Note: every value here is a machine-learned estimate of the named method's result; none was calculated or measured. Some random noise has been added.

Evaluating the relaxed separation energy per unit area for NiAl(110) in contact with orthorhombic perovskite-structured LaScO3(100) across an interface containing 8.7 atoms of Ti per square nanometre (remark: this method failed a lab check: a work of adhesion's change between two substrates) with ML-estimated r²SCAN+rVV10 gives 2.0 J m⁻².
According to ML-estimated DFT-HSE06, the pairing energy (isolated defects minus complex) for neutral defects for the Zn$_{\mathrm{Si}}$–Sc$_{\mathrm{i}}$ center in silicon equals 2.4 eV.
Method: ML-estimated DFT-HSE06; property: pair binding energy (energy released on pairing) for neutral defects; structure: the Mn-Ti pair (Mn_Ge–Tiᵢ) in diamond-cubic Ge (Fd3̄m); value: about 2.4 eV.
At the ML-estimated DFT-HSE06 level, the binding energy (neutral pair relative to its separate neutral parts, positive if bound) for the nearest-neighbour pair of C occupying one Se site and a single Zn adatom in 1L-WSe2 is 2.6 eV.
With the ML-estimated DFT-r2SCAN functional, the interfacial segregation energy (energy at the preferred interface site, taking the semiconductor interior as zero) for the Cr interstitial at the Si(001) face beneath a layer of CuAl2 (relaxed from COD 9012196) (remark: an idealized interface) works out to about -1.8 eV.
We report the ML-estimated DFT-HSE06 complex binding energy (neutral defects, energy cost of separating the pair) for a manganese–carbon defect pair (Mn_Sn–C_O) in α-tin monoxide as 2.21 eV.
